Estimates for ideal, clean interfaces

Pm-3m YPt3(111) on Fm-3m K2Te(111); ML-r2SCAN+rVV10 (remark: this method failed a lab check: work of separation); work of separation: 0.91 J/m²